Estimates, from a fitted model

For each compound: ML-estimated energy gap [eV]; ML-estimated bulk modulus [GPa]; ML-estimated heat of formation [eV/at.]; ML-estimated average atomic volume [Å³]; ML-estimated θ_D [kelvins]
Mn0.8Zn0.2Fe2O4 (Fd-3m) 1.63 161 -1.8 10.88 510
gadolinium neodymium cobalt oxide (Gd$_{0.5}$Nd$_{0.5}$CoO$_3$) 1.28 172 -2.6 10.81 470
O$_7$RbSe$_2$Ta 4.50 29.9 -1.8 16.23 260
ordered AlAgSe$_{0.5}$S$_{1.5}$ 3.06 66 -0.9 21.6 250
iron silver iodide (FeAgI$_4$) 2.71 15.2 -0.33 35.2 120
Al$_2$Na$_2$S$_6$Si 4.02 26.8 -1.3 22.6 300
zinc gallium oxide (Zn$_3$Ga$_2$O$_6$) 3.44 166 -2.0 11.34 470
EuGeK$_2$Se$_4$ (#40) 2.13 24.3 -1.4 29.8 180
AsEuSe$_4$ 1.31 30.9 -0.8 27.0 170
scandium praseodymium ruthenium oxide (Sc$_{0.01}$Pr$_{1.99}$Ru$_2$O$_7$) 0.26 180 -2.4 12.52 470
Mg$_3$Si$_{1.2}$Ge$_{0.8}$H$_4$O$_9$ 6.25 75 -2.3 9.77 580
Ge$_2$Na$_6$O$_7$ 4.53 54 -2.0 13.83 420
La$_2$Rb$_2$S$_9$Sb$_2$ 2.30 24.6 -1.3 27.8 210
CoAs$_{0.2}$P$_{2.8}$ (#204) 0.37 160 -0.45 14.28 620
Cs$_3$Sb$_2$I$_{7.1}$Br$_{1.9}$ 2.06 12.6 -1.0 44.3 110
In$_2$Se$_{0.4}$Te$_{2.6}$ 1.05 24.9 -0.46 34.7 160
Rb4AgSb2PdCl13 1.90 20.8 -1.4 29.7 160
Li$_3$PSe$_{0.4}$S$_{3.6}$ 3.22 33.5 -1.1 19.43 320
lutetium ytterbium niobium oxide (Lu$_{0.93}$Yb$_{0.07}$NbO$_4$) 5.02 183 -3.4 11.88 410
CLi$_2$O$_6$Te 4.52 69 -1.7 10.21 490
CuRbS$_5$SiY 2.60 41.6 -1.4 22.9 270
rubidium cadmium tin oxide (Rb$_2$CdSnO$_4$) 3.19 61 -1.7 17.74 270
K2ErAg3Te4 1.39 30.7 -0.9 30.0 160
Ba$_4$Br$_5$Ga$_2$S$_4$ 3.46 30.8 -2.0 30.3 190
Mg$_2$Tb$_{1.8}$Ho$_{1.2}$Sb$_3$O$_{14}$ 4.51 165 -2.8 12.02 490
Na$_2$MgSc$_{0.4}$In$_{0.6}$F$_7$ 7.89 58 -3.4 12.69 400
barium dysprosium tantalum selenide (Ba$_3$Dy$_2$Ta$_4$Se$_{16}$) 1.11 40.5 -1.5 26.9 180
CsH$_3$S$_3$C$_2$ 3.91 10.0 -0.27 19.27 170
GeSTe 1.58 20.1 -0.26 28.3 180
BaAg$_2$GeS$_{3.76}$Se$_{0.24}$ 2.04 44.6 -0.9 23.7 210
ordered KSn$_{0.5}$Ge$_{0.5}$Br$_3$ 2.44 13.5 -1.2 34.3 140
AgBr$_2$IRb$_2$ 3.35 15.7 -1.4 37.2 120